Calculated results with some random noise added

monoclinic hafnium dioxide (P21/c, #14), copper–tin defect pair (Cu(i)–Sn(Hf)); approximate DFT-HSE06 (remark: some electrons of Sn_Hf–Cu_i(-3) may be the host's own; the host may rearrange around Sn_Hf–Cu_i(-3)); Eb (Fermi level at the conduction band minimum, > 0 is attractive) 0.54 eV
zinc-blende ZnS (F-43m, #216), oxygen interstitial migration, q = -2; approximate DFT-r2SCAN; migration barrier in all three dimensions 1.88 eV
4H-carborundum, vacancy–boron defect pair (VSi–BSi); approximate DFT-HSE06 (remark: B_Si–v_Si can rearrange into a lower defect); transition level ε(−3/−2) measured from the VBM 2.61 eV
diamond-cubic carbon (Fd-3m, #227), ruthenium interstitial migration, q = 0, unpaired electrons: 2; approximate DFT-r2SCAN (remark: If the spin changes on the way, to 0 unpaired electrons, the barrier in r2SCAN could be as low as 4.01 eV; If the spin changes on the way, to 0 unpaired electrons, the barrier in HSE06 could be as low as 3.85 eV); migration barrier in all three dimensions 4.15 eV